Estimated by a model fitted to DFT

zinc-blende CdTe, Ni_Cd-P_Cd complex by ML-predicted HSE06 => association energy for Ni_Cd(0) + P_Cd(+1) → Ni_Cd–P_Cd(+1) 0.1 eV
monoclinic Ga2O3, one Ti atom in place of a host Ga atom and substitutional Re on the Ga site side by side by ML-predicted HSE06 => equilibrium binding energy at the host's own trapped hole's level -1.8 eV
α-Al2O3, Fe on Al's site next to interstitial Fe by ML-estimated HSE06 => energy released by the reaction Fe_Al(-2) + Fe_i(0) → Fe_Al–Fe_i(-2) 0.93 eV
β-Si3N4, single As atom replacing N in the first coordination shell of Be substituting for Si by ML-HSE06 => binding energy (positive if they attract) (between neutral defects) 3.65 eV
hexagonal GaN, complex of Ag substituting for Ga and Al at a site normally held by Ga at nearest-neighbour separation by ML-estimated HSE06 => equilibrium binding energy at the conduction band's bottom 0.06 eV
3C-SiC, Sn on Si's site next to interstitial Li by surrogate HSE06 => binding energy of the complex formed via Sn_Si(0) + Li_i(+1) → Sn_Si–Li_i(+1) 0.13 eV
wurtzite AlN (space group P63mc), vacant N site next to a K atom at an interstitial site by estimated HSE06 => neutral-state association energy 2.94 eV
Hf0.5Zr0.5O2 in hafnia's polar orthorhombic form, with Hf and Zr in alternate (001) planes, In on Zr's site next to La on Hf's site by ML-HSE06 => stabilization energy of the pair in In_Zr(0) + La_Hf(0) → In_Zr–La_Hf(0) 0.9 eV
h-BN (space group P63/mmc), Be replacing a B atom beside an Ag atom occupying a B site by ML-HSE06 => neutral-state association energy 1.71 eV
monoclinic ZrO2 (space group P21/c), W on the Zr sublattice next to Y substituting for Zr by ML-HSE06 => E_B (neutral) 3.36 eV
InGaZnO4 (space group P2/m), complex of Nb in place of one Ga atom and Sn at an In site, an ordered alloy by estimated HSE06 => binding energy (positive if they attract) (Fermi level at mid-gap) -0.52 eV
m-HfO2, extra O atom between lattice sites as a nearest neighbour of the Li_i defect by surrogate HSE06 => binding energy of the neutral pair 3.19 eV
low quartz (SiO2), 1NN complex of the P-on-Si substitution with an interstitial K atom by ML-HSE06 => binding energy (positive if they attract) (P_Si(+1) + K_i(+1) → P_Si–K_i(+2)) -1.16 eV
bulk 2H-MoS2, substitutional K on the Mo sublattice beside an Al_Mo substitution by surrogate HSE06 => neutral complex dissociation energy 1.84 eV
zircon, ZrSiO4, Ti at a site normally held by Zr paired with substitutional In on the Zr site at nearest-neighbour distance by surrogate HSE06 => pair binding energy at total charge -2 -0.3 eV
diamond cubic silicon (space group #227), substitutional phosphorus dopant next to an interstitial vanadium atom by estimated HSE06 hybrid DFT => binding energy (positive if they attract) (P_Si(+1) + vanadium_i(+1) → P_Si–vanadium_i(+2)) -0.3 eV